Q: What does ML-r²SCAN shifted to the HSE06 gap give for K2RbNiF6 (potassium rubidium nickel fluoride) (Fm-3m, No. 225)?
A: The optical absorption coefficient for vertical transitions at a wavelength of 589 nm is 0.0 per μm.

Task: estimate the ML-r2SCAN meta-GGA result for Ba2Ag2TeSF2 (P4mm, No. 99).
Answer: electron effective mass including polaronic renormalisation 0.45 m0